# Machine-learning estimates for materials that may not exist (not simulated directly)

We ran ML-r2SCAN on NiAu5Ga4 intermetallic in C2/m and found that its single-crystal elastic constant C44 is 26.9 GPa.
We ran ML-r2SCAN+rVV10 on In2ZnTe2Se2 in C2 and found that its sound velocity vT (shear mode) is 1.82 km/s.